Formula & Space group & Functional & Static εr \\
\hline
Sn2ClF3 & P213 & ML-r²SCAN & 30 \\